# Predictions of a model fitted to DFT for known or invented materials (not calculations)

With ML-r2SCAN, we obtain for AgTlKF<sub>6</sub> [C2] a predicted direct band gap of 1.2 eV.